{"formula": "CaHf(AsO4)2", "sg": "I-4m2", "case": "(114) surface, from the bulk band edges", "xc": "ML-DFT-r2SCAN", "VBM depth below vacuum [eV]": 7.8}
{"formula": "Sr2Sm(BO3)2F", "sg": "P21/m", "case": "(101) surface, from the bulk band edges", "xc": "ML-DFT-r2SCAN", "remark": "4f levels left out", "VBM depth below vacuum [eV]": 5.7}
{"formula": "scandium niobate (ScNbO4)", "sg": "P2/c", "case": "(001) facet, from the bulk band edges", "xc": "ML-DFT-r2SCAN", "VBM depth below vacuum [eV]": 7.5}
{"formula": "12H AlON polytypoid (Al6N4O3)", "sg": "P6_3/mmc", "case": "(10-10) facet, from the bulk band edges", "xc": "ML-DFT-r2SCAN", "VBM depth below vacuum [eV]": 5.7}